# Estimates from a network trained on simulations for real and hypothetical materials (not simulated directly)

## ZrTaSiHfOx glass (Zr:Ta:Si:Hf = 52:30:12:6)
ML-r2SCAN+rVV10 results
remark: a learned potential made the glass
Young's modulus: 113 GPa

## Br in Ru at 650 K
ML-r²SCAN results
free energy of segregation to grain boundaries: -1.57 eV